Neural-network predictions for materials that may not exist:

[ML-r2SCAN and r2SCAN+rVV10] Na3Y3RhSe9 [No. 142]: static k value = 19